Machine-learning estimates, not calculations

1. 4H-SiC (P6_3mc, no. 186), pair made of Hf on the C site and the Si vacancy (Hf_C–V_Si): ML-predicted HSE06 (remark: shallow levels aren't counted) (0/1-) defect level above the top of the valence band 1.91 eV
2. HfO2 (Pca21), W on Hf's site next to a vacancy of O: estimated HSE06 binding energy of the complex (isolated defects minus complex) for W_Hf[2+] + V_O[2+] → (W_Hf–V_O)[4+] -0.22 eV